Properties predicted by machine learning for possibly hypothetical materials

Formula & Symmetry & Theory & Shear modulus [GPa] \\
\hline
triclinic Rh5Ru2O12 (rhodium ruthenium oxide) & P-1, triclinic & ML-r2SCAN & 103 \\
orthorhombic Zr3MnSi2 (zirconium manganese silicide) & Pnma, orthorhombic & ML-r2SCAN & 80 \\